At the ML-r2SCAN+rVV10 with HSE06 band edges level, chlorine at the selenium position in orthorhombic HgZn3Se4 (Pmn2_1, orthorhombic) (growth conditions giving the lowest defect formation energy) (remark: further charges may be stable) shows a midgap formation energy of 0.50 eV. According to ML-DFT-PBEsol, ZrTaC2 (R-3m) has an intrinsic resistivity at 300 K of 14.3 μΩ·cm. At the ML-DFT (r2SCAN) level, HfO2 with a largely disordered Al3Pt overlayer, with 2 O/nm² at the interface (remark: a learned potential made the glass) shows a work of adhesion W_ad for rigid separation of 3.00 J m⁻². At the ML-r2SCAN+rVV10 level, hexagonal Hf2S(0001) deposited on trigonal BaMg2Sb2(10-11), coincidence cell 2 (remark: this method failed a lab check) shows a work of separation per unit area of 1.55 J m⁻². At the ML-DFT (r2SCAN) level, hexagonal Ca2AsP (P-6m2, hexagonal) (at a temperature of 300 K) shows a k_L (no isotope scattering) of 5.7 W/m·K. According to ML-DFT (r2SCAN), amorphous Fe78Si10La9Pb3 oxynitride with 45% N (remark: a learned potential made the glass) has a static k value of 18.0. According to ML-r2SCAN+rVV10 with HSE06 band edges, P-6m2 NbN(10-10) on Pnma LaCrO3(001) (remark: this method failed a lab check) has a φ_Bn of 1.98 eV. According to ML-HSE06 on a learned potential's paths, B migration by the interstitial mechanism in La9Y3B4O24 (P-1) (charge: 3, path: the easiest) has an E_mig of 1.20 eV. According to ML-DFT (r2SCAN), amorphous Te39O36P25 (remark: a learned potential made the glass) has a density of 4.48 g/cm^3. At the ML-DFT (r2SCAN) level, tetragonal Mg3Mn6Ni27Mo2Pt6 (P4/mmm, tetragonal) shows a bare plasma frequency ω_pl of 2.94 eV. According to an ML model of the study of a defect (r2SCAN, against HSE06's band edges), an interstitial hydrogen atom in rhombohedral In3GaO6 (R-3, rhombohedral) (remark: further charges may be stable) has a ΔH_f of the defect at E_F = E_VBM + E_g/2 in its most favorable growth limit of -0.27 eV. At the ML-r2SCAN+rVV10 level, an AgMg(110)/α-cristobalite-structured SiO2(101) stack (remark: this method failed a lab check) shows an interface separation energy of 0.25 J m⁻². At the ML-r2SCAN+rVV10 with HSE06 band edges level, hafnium at the germanium position in tetragonal germanium disulfide (I4_1/acd, tetragonal) (remark: further charges may be stable) shows a donor level (+/0) above E_v of 0.27 eV. At the ML-r2SCAN with HSE06 band edges level, interstitial oxygen in orthorhombic Ba3RaO4 (Cmmm, orthorhombic) (growth conditions giving the lowest defect formation energy) (remark: further charges may be stable) shows a midgap formation energy of 0.53 eV. At the ML-r2SCAN+rVV10 level, amorphous Si39Se37Te24 (remark: a learned potential made the glass) shows a density of 3.61 g/cm^3. At the ML-r2SCAN+rVV10 level, amorphous Al0.89Y0.11O1.5 (remark: a learned potential made the glass) shows an elastic modulus (E) of 149 GPa. At the ML-DD-RSH-CAM level, cubic Mg15CdC8 (F-43m, cubic) shows a predicted VBM–CBM gap of 1.27 eV. According to ML-hybrid DFT (HSE06), triclinic Rb4ZnSi2O7 (P1, triclinic) has a predicted VBM–CBM gap of 5.05 eV. At the ML-r2SCAN with HSE06 band edges level, silicon at the nitrogen position in rhombohedral zirconyl nitrate (R-3, rhombohedral) (remark: further charges may be stable) shows a donor level (+/0) above E_v of 2.16 eV. According to ML-DFT (r2SCAN), PbBi2O4 (P-1) has a predicted VBM–CBM gap of 2.17 eV. At the ML-DFT (r2SCAN) level, orthorhombic La3Bi9Te2O24 (Imm2, orthorhombic) shows a CBM effective mass of 0.79 m0. At the ML-DFT (r2SCAN) level, the orthorhombic Nd2MnO3(101) surface (Immm, orthorhombic) shows a surface energy per unit area of 1.13 J m⁻². At the ML-DFT-PBEsol level, the orthorhombic Nd2Hg3Al9(010) surface (Cmcm, orthorhombic) shows a WF of 4.20 eV. At the ML-DFT (r2SCAN) level, crystalline Mo3Ti on amorphous ZrO2 with 4.5 O/nm² between them (remark: a learned potential made the glass) shows a work of adhesion W_ad for rigid separation of 3.19 J m⁻².